Estimates for ideal, clean interfaces

P63/mmc Tb(10-10) on Fm-3m LiCl(100) by estimated r2SCAN+rVV10 (remark: this method failed a lab check: work of separation) => work of separation 0.4 J/m²
P63/mmc Lu(10-11) on Fm-3m PbSe(110) by estimated r2SCAN+rVV10 (remark: this method failed a lab check: work of separation) => work of separation 2.15 J/m²
SrAgP(0001) (P6_3/mmc) with a Ta(110) (Im-3m) overlayer by estimated r2SCAN+rVV10 (remark: this method failed a lab check: work of separation) => work of separation 2.68 J/m²
Ba3P2O8(0001) (R-3m) with a La(0001) (P6_3/mmc) overlayer by estimated r2SCAN+rVV10 (remark: this method failed a lab check: work of separation) => work of separation 0.6 J/m²
Al2Ge2O7(100) (C2/c) with a TaNi3(010) (Pmmn) overlayer by estimated r2SCAN+rVV10 (remark: this method failed a lab check: work of separation) => work of separation 2.28 J/m²
Ti5Te4(110) (I4/m) with an YSi(111) (Cmcm) overlayer by estimated r2SCAN+rVV10 => work of separation 1.09 J/m²
Fm-3m PbS(100) on R3m MoS2(0001) by estimated r2SCAN+rVV10 => work of separation 0.38 J/m²
HoTl(111) (Pm-3m) with a SrSn(010) (Cmcm) overlayer by estimated r2SCAN+rVV10 => work of separation 1.23 J/m²
P63/mmc Hf(10-10) on P42/nmc ZrO2(101) by estimated r2SCAN+rVV10 (remark: this method failed a lab check: work of separation) => work of separation 2.28 J/m²
NbN(10-10) (P-6m2) with a Mo2B(101) (I4/mcm) overlayer by estimated r2SCAN+rVV10 => work of separation 3.58 J/m²
Hf3Ge(100) (P4_2/n) with a HoMg(110) (Pm-3m) overlayer by estimated r2SCAN+rVV10 => work of separation 2.67 J/m²
K(110) (Im-3m) with a V3Si(110) (Pm-3n) overlayer by estimated r2SCAN+rVV10 => work of separation 1.17 J/m²